Properties predicted by machine learning for real and hypothetical materials (not calculations):

* Li2MgBr5 [Cm]: ML-r²SCAN+U+rVV10 hole density-of-states effective mass 5.6 m₀
* Ni2GaPO6 [R3, rhombohedral]: ML-r²SCAN+U and HSE06 highest longitudinal piezoelectric coefficient g 43 mV m/N
* Pd4Pt3Y2 [C2/m, monoclinic]: ML-r2SCAN meta-GGA tensile modulus 150 GPa
* ZnSnO3 [Pnma]: ML-r²SCAN + spin-orbit coupling electronic band gap at the r2SCAN+SOC level 2.04 eV